Properties predicted by machine learning for real and hypothetical materials:

crystal; symmetry; method; predicted band-gap energy [eV]
LiBaCu4P3O13; No. 11; ML-r2SCAN+U; 1.9